Predictions of a model fitted to DFT for known or invented materials

- PdBiSbO6 (P312): ML-r2SCAN+rVV10 predicted E_gap 1.25 eV